Estimated by a model fitted to DFT

{"compound": "Al(001) on Y2SiO5(001) (X2 oxyorthosilicate structure)", "method": "ML-r2SCAN+rVV10", "remark": "this method failed a lab check: a work of adhesion's change between two substrates", "work of interfacial separation per unit area [J/m²]": 0.91}
{"compound": "rhombohedral Bi(0001)/hexagonal Zr5Si3(0001)", "method": "ML-r2SCAN+rVV10", "interface separation energy [J/m²]": 2.02}
{"compound": "tetragonal NbRu(110)/orthorhombic Ga(111)", "method": "ML-r2SCAN+rVV10", "interface separation energy [J/m²]": 3.31}
{"compound": "Pb(001) in contact with Nb-ended Nb2AlC(0001)", "method": "ML-r2SCAN+rVV10", "remark": "this method has passed no lab check, and failed one on pairs that react", "work of interfacial separation per unit area [J/m²]": 2.57}
{"compound": "cubic Ti3InN(100)/monoclinic Ga2O3(100)", "method": "ML-r2SCAN+rVV10", "remark": "this method failed a lab check: work of separation", "interface separation energy [J/m²]": 2.6}
{"compound": "Pm-3m SrTl(111) on P42/mbc SeO2(100)", "method": "ML-r2SCAN+rVV10", "remark": "this method failed a lab check: work of separation", "interface separation energy [J/m²]": 2.25}
{"compound": "hexagonal ZrTe(10-10)/cubic HfRu(111)", "method": "ML-r2SCAN+rVV10", "interface separation energy [J/m²]": 2.3}
{"compound": "Fd-3m C(110) on I4/mcm Ba3SiO5(112)", "method": "ML-r2SCAN+rVV10", "interface separation energy [J/m²]": 0.53}
{"compound": "Cd(0001) in contact with B-ended MoB2(0001)", "method": "ML-r2SCAN+rVV10", "remark": "this method has passed no lab check, and failed one on pairs that react", "work of interfacial separation per unit area [J/m²]": 1.44}
{"compound": "orthorhombic Ru2Si(100)/tetragonal W2B(101)", "method": "ML-r2SCAN+rVV10", "interface separation energy [J/m²]": 6.13}
{"compound": "InSe(0001) (P6_3/mmc)/rhombohedral CdCl2(0001)", "method": "ML-r2SCAN+rVV10", "interface separation energy [J/m²]": 0.23}
{"compound": "hexagonal NbSe2(0001)/cubic KH(100)", "method": "ML-r2SCAN+rVV10", "remark": "this method failed a lab check: work of separation", "interface separation energy [J/m²]": 0.44}